formula, method, remark, eWF [eV]
largely disordered Be3Ni on amorphous ZrO2 with 7 O/nm² between them, ML-r2SCAN, a learned potential made the glass; this method failed a lab check, 3.67
AuCa on amorphous ZrO2, ML-r2SCAN, a learned potential made the glass; this method failed a lab check, 3.57
"Sb3Al on top of a-Al2O3, interfacial oxygen 4.5 nm⁻²", ML-r2SCAN, a learned potential made the glass; this method failed a lab check, 4.52
CoPt on amorphous ZrO2 with 7 O/nm² between them, ML-r2SCAN, a learned potential made the glass; this method failed a lab check, 5.75
Pt3Mo on amorphous SiO2, ML-r2SCAN, a learned potential made the glass; this method failed a lab check, 4.88
largely disordered Tl3Al on amorphous Al2O3 with 7 O/nm² between them, ML-r2SCAN, a learned potential made the glass; this method failed a lab check, 4.80
MoRh on top of a-HfO2, ML-r2SCAN, a learned potential made the glass; this method failed a lab check, 4.20
BeHf on top of a-HfSiO4, ML-r2SCAN, a learned potential made the glass; this method failed a lab check, 3.88
Mo on amorphous HfSiO4, ML-r2SCAN, a learned potential made the glass; this method failed a lab check, 4.15
Co3Sc on top of a-ZrO2, ML-r2SCAN, a learned potential made the glass; this method failed a lab check, 3.79
"W3Zr on top of a-HfO2, interfacial oxygen 4.5 nm⁻²", ML-r2SCAN, a learned potential made the glass; this method failed a lab check, 3.89
NbNi on top of a-SiO2, ML-r2SCAN, a learned potential made the glass; this method failed a lab check, 4.13
crystalline Ir3Al on top of a-HfO2, ML-r2SCAN, a learned potential made the glass; this method failed a lab check, 4.64
crystalline WYC2 on top of a-HfO2, ML-r2SCAN, a learned potential made the glass; this method failed a lab check, 3.83
Ag3Y on top of a-SiO2, ML-r2SCAN, a learned potential made the glass; this method failed a lab check, 3.60
"crystalline TiAlN2 on top of a-ZrO2, interfacial oxygen 4.5 nm⁻²", ML-r2SCAN, a learned potential made the glass; this method failed a lab check, 4.65